Values estimated by a neural network for real and hypothetical materials (not calculations):

ML-HSE06+SOC gives an In0.9375Al0.0625As0.1875P0.8125/Ga0.125Al0.875As heterostructure, pseudomorphic on Ge(110) (remark: this method failed a lab check) a valence band step from Al0.875Ga0.125As to In0.9375Al0.0625As0.1875P0.8125 of 0.33 eV. ML-HSE06+SOC predicts that an In0.4375Al0.5625As0.375P0.625/Sn heterostructure, pseudomorphic on GaAs(001) (remark: this method failed a lab check) has a valence band step from Sn to In0.4375Al0.5625As0.375P0.625 of -1.17 eV. ML-HSE06+SOC gives an Al0.4375In0.5625As/Al0.0625Ga0.9375As0.75Sb0.25 heterostructure, pseudomorphic on GaSb(001) (remark: this method failed a lab check) a valence band step from Al0.0625Ga0.9375As0.75Sb0.25 to In0.5625Al0.4375As of -0.51 eV. ML-HSE06+SOC gives In0.5Al0.5As0.875Sb0.125/Al0.5Ga0.5As0.8125Sb0.1875 on GaAs(001) (remark: this method failed a lab check) a valence band step from Al0.5Ga0.5As0.8125Sb0.1875 to In0.5Al0.5As0.875Sb0.125 of 0.08 eV. ML-HSE06+SOC gives an Al0.5625In0.4375As/AlSb0.75As0.25 heterostructure, pseudomorphic on InP(001) (remark: this method failed a lab check) a valence band step from AlAs0.25Sb0.75 to In0.4375Al0.5625As of -0.57 eV. ML-HSE06+SOC predicts that an In0.25Ga0.75As0.6875Sb0.3125/In0.6875Ga0.3125As0.3125P0.6875 heterostructure, pseudomorphic on InAs(001) (remark: this method failed a lab check) has a valence band step from In0.6875Ga0.3125As0.3125P0.6875 to In0.25Ga0.75As0.6875Sb0.3125 of 0.41 eV. ML-HSE06+SOC gives a Ga0.25In0.75As/In0.875Ga0.125As0.6875P0.3125 heterostructure, pseudomorphic on InP(110) (remark: this method failed a lab check) a valence band step from In0.875Ga0.125As0.6875P0.3125 to In0.75Ga0.25As of 0.13 eV. ML-HSE06+SOC predicts that a Ga0.1875In0.8125As/Mg0.8125Zn0.1875Se heterostructure, pseudomorphic on InAs(001) (remark: this method failed a lab check) has a valence band step from Zn0.1875Mg0.8125Se to In0.8125Ga0.1875As of 1.45 eV. ML-HSE06+SOC predicts that a Ga0.5Al0.5Sb/In0.375Ga0.625As0.8125Sb0.1875 heterostructure, pseudomorphic on InAs(001) (remark: this method failed a lab check) has a valence band step from In0.375Ga0.625As0.8125Sb0.1875 to Al0.5Ga0.5Sb of 0.08 eV. ML-HSE06+SOC predicts that In0.6875Al0.3125As0.3125P0.6875/In0.5Ga0.5As0.6875P0.3125 on InP(001) (remark: this method failed a lab check) has a valence band step from In0.5Ga0.5As0.6875P0.3125 to In0.6875Al0.3125As0.3125P0.6875 of -0.32 eV. ML-HSE06+SOC predicts that a Ge/Ge0.46875Si0.53125 heterostructure, pseudomorphic on GaAs(001) (remark: this method failed a lab check) has a valence band step from Si0.53125Ge0.46875 to Ge of 0.37 eV. ML-HSE06+SOC predicts that an In0.625Al0.375As0.75P0.25/Al0.6875In0.3125P heterostructure, pseudomorphic on InP(001) (remark: this method failed a lab check) has a valence band step from In0.3125Al0.6875P to In0.625Al0.375As0.75P0.25 of 0.25 eV.